Estimates, from a fitted model

Each compound, then its ML-estimated bandgap [eV]
NaTlGe3Se8: 2.02
K3TmSb2I12: 2.03
Cd0.992Mn0.008S: 2.51
CsInSn2Te6: 1.10
CsCa0.98Tm0.02Br2.86I0.14: 6.24
Sn0.62Ca0.38Se: 1.14
ZnSb2S4: 1.79
SnPb0.96Sr0.04S2: 1.20
Co0.08Ni0.92TiO3: 2.44
Cu0.892Ga1.1006In4.4024Te7.605: 0.90
MnH7Te3BrO6 (space group P6_3, No. 173): 2.62
ReH6CNCl3 (space group Pc): 3.25
Rb3CuS0.75O1.25: 2.19
RbSrBr3: 6.26
Cu7GeSe5Br: 1.32
Pr3BS3O3 (space group P-1, No. 2): 2.47
CoPS0.99O0.01: 0.40
LiZn2GaSe4 (space group I-42m, No. 121): 2.83
Zn2IrSeO7: 1.84
La0.6Sm1.4SnS5: 1.48
Sc2N(PO4)3: 5.31
K2Hg6S7: 1.65
Rb2Pt0.6Pd0.4I6: 1.15
K0.15Na1.85Se3Zr: 2.04
CsGa5Hg4S12: 2.62
Mg0.9Sr0.1Rh2O4: 2.06
Sr2YAsO6: 4.54
RbSc2GaSe2O9: 4.89
Ga2MgMnO6: 2.43
CuAuI4: 0.94
Ba3CuIr2O9 (space group P6_3/mmc, No. 194): 0.31
La3InGe0.45Si0.05S7: 2.57